W5Si3 contact to 6H-SiC(0001); ML-r²SCAN with HSE06 band edges (remark: this method failed a lab check); electron barrier: 1.14 eV
VRh3 contact to AlN(0001); ML-r²SCAN with HSE06 band edges (remark: this method failed a lab check); electron barrier: 3.31 eV
CaSi contact to GaN(0001); ML-r²SCAN with HSE06 band edges (remark: this method failed a lab check); electron barrier: 0.43 eV
IrGa contact to 6H-SiC(000-1); ML-r²SCAN with HSE06 band edges (remark: this method failed a lab check); electron barrier: 1.11 eV
PtSn contact to 3C-SiC(110); ML-r²SCAN with HSE06 band edges (remark: this method failed a lab check); electron barrier: 0.71 eV
HfW2 on 3C-SiC(110); ML-r²SCAN with HSE06 band edges (remark: this method failed a lab check); electron barrier: 0.49 eV
YNi3 contact to AlAs(110); ML-r²SCAN with HSE06 band edges (remark: this method failed a lab check); electron barrier: 0.67 eV
TiNi2Ga contact to Si(111), with Pt segregated at the interface; ML-r²SCAN with HSE06 band edges (remark: this method failed a lab check); electron barrier: 0.46 eV
NbH2 contact to Si(001), with Au segregated at the interface; ML-r²SCAN with HSE06 band edges (remark: this method failed a lab check); electron barrier: 0.46 eV
YCu5 contact to Si(111), with Sn segregated at the interface; ML-r²SCAN with HSE06 band edges (remark: this method failed a lab check); electron barrier: 0.38 eV
TiSe contact to InAlAs2(001); ML-r²SCAN with HSE06 band edges (remark: this method failed a lab check); electron barrier: 0.69 eV
Zr3In on Si(111), with segregated Sn; ML-r²SCAN with HSE06 band edges (remark: this method failed a lab check); electron barrier: 0.30 eV
ScB12 contact to diamond(110); ML-r²SCAN with HSE06 band edges (remark: this method failed a lab check); electron barrier: 4.51 eV
Hf5Ge3 contact to diamond(001); ML-r²SCAN with HSE06 band edges (remark: this method failed a lab check); electron barrier: 3.96 eV
Hf2Si on O-terminated diamond(111); ML-r²SCAN with HSE06 band edges (remark: this method failed a lab check); electron barrier: 3.10 eV
ZrC on H-terminated diamond(111); ML-r²SCAN with HSE06 band edges (remark: this method failed a lab check); electron barrier: 4.33 eV